{"compound": "Sr2Ca3Zn15In4", "space_group": "No. 166", "method": "ML-r2SCAN", "absorption cross section per particle volume (C_abs/V) for a small sphere immersed in water, 400 to 700 nm [μm²/μm³]": 13}
{"compound": "LaMg2Sc19InNi4", "space_group": "No. 10", "method": "ML-r2SCAN", "absorption cross section per particle volume (C_abs/V) for a small sphere immersed in water, 400 to 700 nm [μm²/μm³]": 19}
{"compound": "La2Mn2Ag", "space_group": "No. 71", "method": "ML-r2SCAN+rVV10", "absorption cross section per particle volume (C_abs/V) for a small sphere immersed in water, 400 to 700 nm [μm²/μm³]": 21}
{"compound": "Sr3Yb2Cd11In9Cu3", "space_group": "C2/c", "method": "ML-r2SCAN", "absorption cross section per particle volume (C_abs/V) for a small sphere immersed in water, 400 to 700 nm [μm²/μm³]": 14}
{"compound": "ScCuNi4", "space_group": "No. 51", "method": "ML-r2SCAN", "absorption cross section per particle volume (C_abs/V) for a small sphere immersed in water, 400 to 700 nm [μm²/μm³]": 16}
{"compound": "YAu14Ga", "space_group": "No. 123", "method": "ML-r2SCAN", "absorption cross section per particle volume (C_abs/V) for a small sphere immersed in water, 400 to 700 nm [μm²/μm³]": 25}
{"compound": "V5Bi4Rh", "space_group": "P4/mmm", "method": "ML-r2SCAN", "absorption cross section per particle volume (C_abs/V) for a small sphere immersed in water, 400 to 700 nm [μm²/μm³]": 11}
{"compound": "Ba6Ga12Ir3Pd2Au", "space_group": "No. 38", "method": "ML-r2SCAN", "absorption cross section per particle volume (C_abs/V) for a small sphere immersed in water, 400 to 700 nm [μm²/μm³]": 21}
{"compound": "VIn15Cu3Ag2Ru3", "space_group": "No. 156", "method": "ML-r2SCAN", "absorption cross section per particle volume (C_abs/V) for a small sphere immersed in water, 400 to 700 nm [μm²/μm³]": 12}
{"compound": "La3Y2In3", "space_group": "No. 71", "method": "ML-r2SCAN", "absorption cross section per particle volume (C_abs/V) for a small sphere immersed in water, 400 to 700 nm [μm²/μm³]": 17}
{"compound": "CaPd2Au", "space_group": "R-3m", "method": "ML-r2SCAN", "absorption cross section per particle volume (C_abs/V) for a small sphere immersed in water, 400 to 700 nm [μm²/μm³]": 20}
{"compound": "Ca2RuIn6", "space_group": "No. 2", "method": "ML-r2SCAN", "absorption cross section per particle volume (C_abs/V) for a small sphere immersed in water, 400 to 700 nm [μm²/μm³]": 15}
{"compound": "Fe6Ni6PdRu5", "space_group": "No. 38", "method": "ML-r2SCAN", "absorption cross section per particle volume (C_abs/V) for a small sphere immersed in water, 400 to 700 nm [μm²/μm³]": 9}
{"compound": "LaScAl4", "space_group": "No. 123", "method": "ML-r2SCAN", "absorption cross section per particle volume (C_abs/V) for a small sphere immersed in water, 400 to 700 nm [μm²/μm³]": 13}
{"compound": "BaRuAl", "space_group": "No. 62", "method": "ML-r2SCAN", "absorption cross section per particle volume (C_abs/V) for a small sphere immersed in water, 400 to 700 nm [μm²/μm³]": 17}
{"compound": "Sr4PdZn3", "space_group": "Pmm2", "method": "ML-r2SCAN", "absorption cross section per particle volume (C_abs/V) for a small sphere immersed in water, 400 to 700 nm [μm²/μm³]": 41}
{"compound": "MoBi3Sb4", "space_group": "No. 38", "method": "ML-r2SCAN+rVV10", "absorption cross section per particle volume (C_abs/V) for a small sphere immersed in water, 400 to 700 nm [μm²/μm³]": 8.1}
{"compound": "Ti5Mn4Pd", "space_group": "P4/mmm", "method": "ML-r2SCAN", "absorption cross section per particle volume (C_abs/V) for a small sphere immersed in water, 400 to 700 nm [μm²/μm³]": 11}
{"compound": "Ba5C5Ge2", "space_group": "C2/m", "method": "ML-r2SCAN", "absorption cross section per particle volume (C_abs/V) for a small sphere immersed in water, 400 to 700 nm [μm²/μm³]": 19}
{"compound": "Ga2AgSi", "space_group": "No. 62", "method": "ML-r2SCAN", "absorption cross section per particle volume (C_abs/V) for a small sphere immersed in water, 400 to 700 nm [μm²/μm³]": 8.3}
{"compound": "NiRh4SiGa2", "space_group": "P4/mmm", "method": "ML-r2SCAN", "absorption cross section per particle volume (C_abs/V) for a small sphere immersed in water, 400 to 700 nm [μm²/μm³]": 13}
{"compound": "Ru2RhGa3", "space_group": "No. 123", "method": "ML-r2SCAN", "absorption cross section per particle volume (C_abs/V) for a small sphere immersed in water, 400 to 700 nm [μm²/μm³]": 17}
{"compound": "La2Cu3Zn", "space_group": "Fmmm", "method": "ML-r2SCAN", "absorption cross section per particle volume (C_abs/V) for a small sphere immersed in water, 400 to 700 nm [μm²/μm³]": 29}
{"compound": "BaAgBi2Sn", "space_group": "No. 107", "method": "ML-r2SCAN", "absorption cross section per particle volume (C_abs/V) for a small sphere immersed in water, 400 to 700 nm [μm²/μm³]": 14}